crystal, functional, remark, band offset VBM(first layer) − VBM(second layer) [eV]
β-Ga₂O₃/β-Al₀.₅In₀.₅GaO₃ heterojunction grown on β-AlGaO₃(001), an ML model of a dielectric-dependent hybrid+SOC, this method failed a lab check, -0.33
PbHf₀.₂₅Ti₀.₇₅O₃/KTa₀.₇₅Nb₀.₂₅O₃ heterojunction grown on Ba₀.₅Sr₀.₅TiO₃(001), an ML model of a dielectric-dependent hybrid+SOC, this method failed a lab check, 1.09
LaScO₃/AgTaS₃ heterojunction grown on K₀.₅Ag₀.₅SbO₃(001), an ML model of a dielectric-dependent hybrid+SOC, this method failed a lab check, -0.36
La₀.₅Bi₀.₅ScO₃/BaSn₀.₂₅Ti₀.₇₅O₃ heterojunction grown on K₀.₅Ag₀.₅TaO₃(001), an ML model of a dielectric-dependent hybrid+SOC, this method failed a lab check, 1.03
KTaO3/AgTaO3 on CaTiO3(001), an ML model of a dielectric-dependent hybrid+SOC, this method failed a lab check, -1.07
K₀.₅Ag₀.₅NbO₃/NaTa₀.₅Sb₀.₅O₃ heterojunction grown on CaTiO₃(001), an ML model of a dielectric-dependent hybrid+SOC, this method failed a lab check, 1.55
SrHf0.25Ti0.75O3/BaTiO3 on NdScO3(001), an ML model of a dielectric-dependent hybrid+SOC, this method failed a lab check, -0.25
BaHf₀.₂₅Ge₀.₇₅O₃/K₀.₅Na₀.₅TaO₃ heterojunction grown on BaHf₀.₂₅Ge₀.₇₅O₃(001), an ML model of a dielectric-dependent hybrid+SOC, this method failed a lab check, 0.17
SrZr₀.₅Sn₀.₅O₃/K₀.₅Ag₀.₅Ta₀.₂₅Nb₀.₇₅O₃ heterojunction grown on KTa₀.₅Nb₀.₅O₃(001), an ML model of a dielectric-dependent hybrid+SOC, this method failed a lab check, -0.94
β-Al₁.₂₅In₀.₂₅Ga₀.₅O₃/β-Al₁.₂₅In₀.₅Ga₀.₂₅O₃ heterojunction grown on β-Ga₂O₃(001), an ML model of a dielectric-dependent hybrid+SOC, this method failed a lab check, -0.12
β-AlGaO₃/β-AlIn₀.₂₅Ga₀.₇₅O₃ heterojunction grown on β-Al₀.₂₅Ga₁.₇₅O₃(010), an ML model of a dielectric-dependent hybrid+SOC, this method failed a lab check, 0.08
BaZr₀.₂₅Hf₀.₇₅O₃/SrHfO₃ heterojunction grown on PbHfO₃(001), an ML model of a dielectric-dependent hybrid+SOC, this method failed a lab check, 0.09
KTa₀.₅Sb₀.₅O₃/Ba₀.₅Ca₀.₅Sn₀.₇₅Ti₀.₂₅O₃ heterojunction grown on LaSc₀.₇₅In₀.₂₅O₃(001), an ML model of a dielectric-dependent hybrid+SOC, this method failed a lab check, -0.02
CaZr₀.₅Ge₀.₅O₃/Ba₀.₅Sr₀.₅TiO₃ heterojunction grown on K₀.₅Ag₀.₅Ta₀.₇₅Sb₀.₂₅O₃(001), an ML model of a dielectric-dependent hybrid+SOC, this method failed a lab check, -0.81
Sr₀.₅Pb₀.₅SnO₃/SrHfO₃ heterojunction grown on Ba₀.₅Sr₀.₅HfO₃(001), an ML model of a dielectric-dependent hybrid+SOC, this method failed a lab check, 0.84
β-Al₀.₇₅In₀.₅Ga₀.₇₅O₃/β-(Al₀.₁₂₅Ga₀.₈₇₅)₂O₃ heterojunction grown on β-Ga₂O₃(010), an ML model of a dielectric-dependent hybrid+SOC, this method failed a lab check, 0.02
PbZrO₃/LaSc₀.₅In₀.₅O₃ heterojunction grown on KNbO₃(001), an ML model of a dielectric-dependent hybrid+SOC, this method failed a lab check, 0.79
KTa0.25Sb0.75O3/SrHfO3 on Sr0.5Pb0.5Hf0.75Ti0.25O3(001), an ML model of a dielectric-dependent hybrid+SOC, this method failed a lab check, -0.04
KNbO₃/AgNb₀.₇₅Sb₀.₂₅O₃ heterojunction grown on SrTiO₃(001), an ML model of a dielectric-dependent hybrid+SOC, this method failed a lab check, -0.62
β-(In₀.₁₂₅Ga₀.₈₇₅)₂O₃/β-(Al₀.₃₇₅Ga₀.₆₂₅)₂O₃ heterojunction grown on β-AlGaO₃(2̄01), an ML model of a dielectric-dependent hybrid+SOC, this method failed a lab check, 0.33
Ba0.5Pb0.5HfO3/PbTiO3 on NdScO3(001), an ML model of a dielectric-dependent hybrid+SOC, this method failed a lab check, -0.51
β-Al₁.₂₅In₀.₂₅Ga₀.₅O₃/β-(Al₀.₁₂₅Ga₀.₈₇₅)₂O₃ heterojunction grown on β-Al₁.₂₅In₀.₂₅Ga₀.₅O₃(2̄01), an ML model of a dielectric-dependent hybrid+SOC, this method failed a lab check, -0.07
LaScO₃/AgNbO₃ heterojunction grown on CaTiO₃(001), an ML model of a dielectric-dependent hybrid+SOC, this method failed a lab check, -0.95
KTaO₃/SrSnO₃ heterojunction grown on Ba₀.₅Pb₀.₅Hf₀.₂₅Sn₀.₇₅O₃(001), an ML model of a dielectric-dependent hybrid+SOC, this method failed a lab check, 0.57